Compound & Method & Remark & Density [g/cm³] \\
\hline
amorphous SrTaBOx (Sr:Ta:B = 69:16:15) & ML-r²SCAN+rVV10 & a learned potential made the glass & 5.0 \\
amorphous Hf–Mo–B (75 at.% Hf, 19 at.% Mo and 6 at.% B) & ML-r2SCAN & a learned potential made the glass & 13.0 \\
amorphous Fe62Ta27Cr11 & ML-r2SCAN & a learned potential made the glass & 11.0 \\
amorphous Si97Ca3 oxynitride with 51% N & ML-r²SCAN+rVV10 & a learned potential made the glass & 2.7 \\
amorphous Ni–Ta–B (48 at.% Ni, 30 at.% Ta and 22 at.% B) & ML-r2SCAN & a learned potential made the glass & 12.1 \\
amorphous Zn-Ca-O-N (cation ratio Zn:Ca = 67:33, N/(N+O) = 0.5) & ML-r²SCAN+rVV10 & a learned potential made the glass & 4.5 \\
amorphous Ag–P–Se (12 at.% Ag, 10 at.% P and 78 at.% Se) & ML-r²SCAN+rVV10 & a learned potential made the glass & 4.8 \\
amorphous Ta-Sr-O-N (cation ratio Ta:Sr = 83:17, N/(N+O) = 0.32) & ML-r²SCAN+rVV10 & a learned potential made the glass & 7.9 \\
amorphous Hf56Si24Al20 oxide & ML-r²SCAN+rVV10 & a learned potential made the glass & 6.6 \\
amorphous Y67Ge33 oxide & ML-r²SCAN+rVV10 & a learned potential made the glass & 5.0 \\
amorphous Ge–Sb–Se (22 at.% Ge, 55 at.% Sb and 23 at.% Se) & ML-r²SCAN+rVV10 & a learned potential made the glass & 5.7 \\
amorphous Hf-Sc-Si-O-N (cation ratio Hf:Sc:Si = 56:33:11, N/(N+O) = 0.37) & ML-r²SCAN+rVV10 & a learned potential made the glass & 7.4 \\
amorphous LaGeAsP (atomic ratio La:Ge:As:P = 50:20:20:10) & ML-r²SCAN+rVV10 & a learned potential made the glass & 6.1 \\
amorphous Ge–Te–Se–S (19 at.% Ge, 18 at.% Te, 52 at.% Se and 11 at.% S) & ML-r²SCAN+rVV10 & a learned potential made the glass & 4.3 \\
amorphous Ga–Ge–Te–Se (12 at.% Ga, 15 at.% Ge, 50 at.% Te and 23 at.% Se) & ML-r²SCAN+rVV10 & a learned potential made the glass & 5.2 \\
amorphous Al-Si-Ba-O-N (cation ratio Al:Si:Ba = 36:36:28, N/(N+O) = 0.52) & ML-r²SCAN+rVV10 & a learned potential made the glass & 3.9 \\
amorphous Fe–Co–B–P (69 at.% Fe, 10 at.% Co, 8 at.% B and 13 at.% P) & ML-r2SCAN & a learned potential made the glass & 7.3 \\
amorphous Mg51Si49 oxynitride with 39% N & ML-r²SCAN+rVV10 & a learned potential made the glass & 2.9 \\
amorphous W-Si-Al-O-N (cation ratio W:Si:Al = 47:39:14, N/(N+O) = 0.06) & ML-r²SCAN+rVV10 & a learned potential made the glass & 4.3 \\
amorphous Co–Zr–B–P (53 at.% Co, 14 at.% Zr, 6 at.% B and 27 at.% P) & ML-r2SCAN & a learned potential made the glass & 7.2 \\
amorphous ZnWInOx (Zn:W:In = 57:24:19) & ML-r²SCAN+rVV10 & a learned potential made the glass & 6.3 \\
amorphous GeGaInWOx (Ge:Ga:In:W = 56:22:14:8) & ML-r²SCAN+rVV10 & a learned potential made the glass & 4.8 \\
amorphous Sn48In34Zr12Zn6 oxide & ML-r²SCAN+rVV10 & a learned potential made the glass & 6.5 \\
amorphous Al-Si-Hf-O-N (cation ratio Al:Si:Hf = 51:32:17, N/(N+O) = 0.5) & ML-r²SCAN+rVV10 & a learned potential made the glass & 4.5 \\
amorphous Si-Al-B-O-N (cation ratio Si:Al:B = 38:33:29, N/(N+O) = 0.3) & ML-r²SCAN+rVV10 & a learned potential made the glass & 2.6 \\
amorphous As–Sb–Se (16 at.% As, 22 at.% Sb and 62 at.% Se) & ML-r²SCAN+rVV10 & a learned potential made the glass & 4.9 \\
amorphous Si-Mg-O-N (cation ratio Si:Mg = 52:48, N/(N+O) = 0.36) & ML-r²SCAN+rVV10 & a learned potential made the glass & 2.9 \\
amorphous GaSnInMgOx (Ga:Sn:In:Mg = 64:22:9:5) & ML-r²SCAN+rVV10 & a learned potential made the glass & 5.7 \\
amorphous Si–As–S (23 at.% Si, 47 at.% As and 30 at.% S) & ML-r²SCAN+rVV10 & a learned potential made the glass & 3.2 \\
amorphous Sb–Te–S (19 at.% Sb, 30 at.% Te and 51 at.% S) & ML-r²SCAN+rVV10 & a learned potential made the glass & 4.4 \\
amorphous Co33Fe38P20Hf9 & ML-r2SCAN & a learned potential made the glass & 8.6 \\
amorphous Co–Nb–Al–B (59 at.% Co, 7 at.% Nb, 6 at.% Al and 28 at.% B) & ML-r2SCAN & a learned potential made the glass & 7.8 \\